Rough figures, taken from calculations and perturbed at random

1. monoclinic hafnium(IV) oxide in P2<sub>1</sub>/c, N–Ti complex (N<sub>i</sub>–Ti<sub>Hf</sub>): approximate HSE06 (remark: Ti_Hf–N_i can rearrange into a lower defect; N_i can rearrange into a lower defect) pairing energy (isolated defects minus complex) for (Ti<sub>Hf</sub>-N<sub>i</sub>)<sup>+1</sup> from Ti<sub>Hf</sub><sup>0</sup> + N<sub>i</sub><sup>+1</sup> 1 eV